Estimated by a model fitted to DFT

At the ML-HSE06 level, the (In_Al–B_Al) defect complex in wurtzite AlN [No. 186] shows a binding energy (positive if they attract) (B_Al(0) + In_Al(0) + 2 e⁻ → B_Al–In_Al(-2)) of 0.22 eV.
According to ML-HSE06, N on P's site next to Ta on In's site in zinc-blende InP [F-43m] has a binding energy (positive if they attract) (N_P(0) + Ta_In(+1) → N_P–Ta_In(+1)) of 0.12 eV.
At the estimated HSE06 level, the (V_C–Se_Si) defect complex in 4H-SiC shows a binding energy (positive if they attract) (Se_Si(0) + v_C(0) → Se_Si–v_C(0)) of 3.7 eV.
According to ML-HSE06, the (K_i–P_O) defect complex in quartz-type GeO2 has a binding energy (positive if they attract) (between neutral defects) of 3.25 eV.
According to ML-predicted HSE06, the (Li_Si–As_Si) defect complex in zinc-blende Si0.5Ge0.5 [No. 216] (long-range-ordered alloy) has a binding energy (positive if they attract) (As_Si(+1) + Li_Si(-3) → As_Si–Li_Si(-2)) of 0.88 eV.
According to ML-estimated HSE06, the (Si_Ga–Cu_Ga) defect complex in alpha-GaN has a binding energy (positive if they attract) (Fermi level at the valence band's top) of 0.21 eV.
At the ML-estimated HSE06 level, the (W_Zr–Mg_Zr) defect complex in monoclinic ZrO2 shows a binding energy (positive if they attract) (Mg_Zr(0) + W_Zr(+2) → Mg_Zr–W_Zr(+2)) of 0.32 eV.
According to ML-estimated HSE06, the (Zr_Sn–C_O) defect complex in rutile SnO2 [No. 136] has a binding energy (positive if they attract) (C_O(+2) + Zr_Sn(0) → C_O–Zr_Sn(+2)) of 0.13 eV.
According to ML-HSE06, the (Cr_i–Li_Ga) defect complex in β-Ga2O3 has a binding energy (positive if they attract) (between neutral defects) of 6.39 eV.
According to ML-estimated HSE06, the (Si_O–N_O) defect complex in quartz (SiO2) [No. 154] has a binding energy (positive if they attract) (Fermi level at mid-gap) of 2.45 eV.
According to surrogate HSE06, the (O_i–W_Hf) defect complex in polar orthorhombic HfO2 [No. 29] has a binding energy (positive if they attract) (W_Hf(-6) + O_i(-2) → W_Hf–O_i(-8)) of -0.18 eV.
According to ML-HSE06, Ag on Zn's site next to Cu on Zn's site in wurtzite ZnO [P63mc] has a binding energy (positive if they attract) (Ag_Zn(0) + Cu_Zn(0) → Ag_Zn–Cu_Zn(0)) of 0.26 eV.